These calculated values have been blurred a little, so none is exact.

The approximate DFT-r2SCAN result for the minimum computed energy of the pair at 3.92 Å relative to the pair at its shortest separation (total charge -1) of a barium–fluorine defect pair (Ba_Hf–F_O) in monoclinic HfO2 is 0.53 eV.
The association energy (neutral pair from neutral constituents, positive = bound) for a beryllium–fluorine defect pair (Be_Si–F_C) in 4H-SiC, according to approximate DFT-HSE06, is about 5.69 eV.
The approximate DFT-r2SCAN prediction for the ε(2-/-) − Ev of a tungsten–oxygen defect pair (W_Hf–O_i) in Hf1 O4 Zr1 (Pc, #7, ordered alloy phase) is about 3.91 eV.
[approximate DFT-HSE06] The association energy (neutral pair from neutral constituents, positive = bound) for Al on Ga's site next to Sn on Ga's site in wurtzite GaN (P63mc) is about -0.09 eV.
With the approximate DFT-HSE06 functional, the association energy (neutral pair from neutral constituents, positive = bound) for an aluminum–niobium defect pair (Al_Hf–Nb_Hf) in monoclinic HfO2 (P21/c, #14) works out to about 3.25 eV.
